Please note that all values here are machine-learned estimates of the indicated method's results, not actual calculations or measurements. Some random noise has been added.

If estimated HSE06 is used for substitutional Mg on the W site with the Ag interstitial as its nearest neighbour in bulk 2H-WS2 (remark: all defects neutral), the resulting defect-defect binding energy is 1.98 eV.
When the 1NN complex of substitutional P on the F site with Li at an interstitial site in fluorite CaF2 is treated with estimated HSE06, the pair stabilization energy (energy saved by combining two neutral defects into a neutral complex) is 4.7 eV.
With estimated HSE06, the neutral-state binding energy for substitutional Zr on the Be site adjacent to the Ca-on-Be substitution in wurtzite BeO is 0.0 eV.
The estimated HSE06 pairing energy (isolated neutral defects minus neutral pair, positive if bound) for H on the O sublattice next to a single S interstitial in La2O3 is 3.24 eV.
The pair dissociation energy (energy needed to split the neutral pair into isolated neutral defects) that estimated HSE06 assigns to a single Mn interstitial and Si occupying one O site side by side in SnO is 0.9 eV.
Estimated HSE06 pair dissociation energy (energy needed to split the neutral pair into isolated neutral defects) for the As-on-O substitution and Cl on the O sublattice on neighbouring sites in ZrSiO4 (I41/amd): about 3.6 eV.
Estimated HSE06 puts the pair binding energy (neutral charge states, negative if unbound) for substitutional La on the W site directly beside one La atom in place of a host W atom in monolayer WSe2 at 1.1 eV.
The estimated HSE06 pair binding energy (energy of the isolated neutral defects minus that of the neutral pair) for wurtzite AlN containing As substituting for N and Hf at an interstitial site as nearest neighbours is about 1.1 eV.
Property: binding energy (neutral pair relative to its separate neutral parts, positive if bound); system: Bi occupying one O site in the first coordination shell of a single Ru atom replacing Si in ZrSiO4; estimated HSE06 value: about 3.2 eV.
The pair dissociation energy (energy needed to split the neutral pair into isolated neutral defects) that estimated HSE06 assigns to W at an interstitial site immediately neighbouring W occupying one Si site in zircon, ZrSiO4 is about 4.33 eV.
In the case of C occupying one Te site with the Pd_i defect as its nearest neighbour in CdTe (F-43m), the pair stabilization energy (energy saved by combining two neutral defects into a neutral complex) from estimated HSE06 is 1.3 eV.
Applied to anatase TiO2 in which a single O vacancy has captured an extra vanadium atom between lattice sites (remark: all defects neutral), estimated HSE06 gives the pairwise binding energy as 0.38 eV.
The estimated HSE06 data give the association energy (energy released on pairing, with all species neutral) for an extra Zn atom between lattice sites in the first coordination shell of the Bi_La substitutional defect in rhombohedral LaAlO3 as 2.44 eV.
